Importantly, the ML-estimated volume per atom V₀ of K$_2$ThCu$_3$S$_5$ is 22.3 Å³.